Estimates for ideal, clean interfaces

* YRh2(110)/MnS(100) junction: surrogate r²SCAN+rVV10 (remark: this method failed a lab check: work of separation) work of separation 2.03 J/m²
* Ti3AlC(111)/Au(110) junction: surrogate r²SCAN+rVV10 work of separation 3.67 J/m²
* PdHg(110)/LaPd3(100) junction: surrogate r²SCAN+rVV10 work of separation 2.77 J/m²
* Ta2Se(001)/ZrSi2(001) junction: surrogate r²SCAN+rVV10 work of separation 0.56 J/m²
* YZn(111)/RbLaS2(0001) junction: surrogate r²SCAN+rVV10 (remark: this method failed a lab check: work of separation) work of separation 0.25 J/m²
* Ir(100)/ferroelectric orthorhombic HfO2(100) junction: surrogate r²SCAN+rVV10 (remark: this method failed a lab check: work of separation) work of separation 1.9 J/m²
* Ni(111)/AcCl3(10-10) junction: surrogate r²SCAN+rVV10 (remark: this method failed a lab check: work of separation) work of separation 0.66 J/m²
* Sr-terminated orthorhombic perovskite-structured SrSnO3(010)/Re(0001) interface: surrogate r²SCAN+rVV10 (remark: this method failed a lab check: a work of adhesion's change between two substrates) work of separation 1.05 J/m²
* ZrIr3(100)/Co2AlSi2(01-11) junction: surrogate r²SCAN+rVV10 work of separation 5.38 J/m²
* AuSn(10-10)/TaS2(0001) junction: surrogate r²SCAN+rVV10 work of separation 0.9 J/m²
* PrMg(111)/SrTl(111) junction: surrogate r²SCAN+rVV10 work of separation 1.99 J/m²
* cubic C(110)/Si2N2O(110) junction: surrogate r²SCAN+rVV10 work of separation 2.68 J/m²